Estimates for ideal, clean interfaces

Pmmn Ag3Sn(100) on I4/mmm OsAl2(001) was studied in surrogate r²SCAN+rVV10 (remark: this method failed a lab check: work of separation), where its work of separation equals 2.16 J m⁻².